Calculated results with some random noise added

At the approximate HSE06 level, S on O's site next to interstitial Cu in monoclinic HfO2 (remark: S_O–Cu_i(+7) may not be converged; the host may rearrange around S_O–Cu_i(+7); a level of S_O–Cu_i may be missing) shows a binding energy (positive if they attract) (S_O(+4) + Cu_i(+3) → S_O–Cu_i(+7)) of -1.21 eV.

At the approximate HSE06 level, Y at a site normally held by Hf adjacent to F occupying one O site in Hf0.5Zr0.5O2 in hafnia's polar orthorhombic form, with Hf and Zr in alternate (001) planes shows a reaction energy gain for F_O(+1) + Y_Hf(-1) → F_O–Y_Hf(0) of 0.93 eV.

According to approximate HSE06, a complex of a C_Ga substitution and a H interstitial in wurtzite GaN has a fixed-charge binding energy for C_Ga(+1) + H_i(+1) → C_Ga–H_i(+2) of 1.4 eV.

At the approximate HSE06 level, a nearest-neighbor pair of interstitial C and substitutional As on the Si sublattice in diamond cubic Si shows a binding energy evaluated at mid-gap of 0.06 eV.

At the approximate HSE06 level, the first-neighbour pair formed by one H atom in an interstitial position and a single C atom replacing O in α-quartz SiO2 shows a fixed-charge binding energy for C_O(0) + H_i(+1) → C_O–H_i(+1) of 0.91 eV.

At the approximate HSE06 level, the first-neighbour pair formed by one C atom in an interstitial position and a single Sc atom replacing Si in 4H-SiC (P63mc) shows a binding energy for Sc_Si(-1) + C_i(+2) → Sc_Si–C_i(+1) of 1.86 eV.

According to approximate HSE06, titanium substituting for magnesium beside an Al_Mg substitution in rock-salt MgO has a stabilization energy of the pair in Al_Mg(+1) + Ti_Mg(0) → Al_Mg–Ti_Mg(+1) of -0.22 eV.

According to approximate HSE06, the S_Ge-O_i complex in diamond-cubic Ge (Fd-3m) has a binding energy of the neutral pair of 0.51 eV.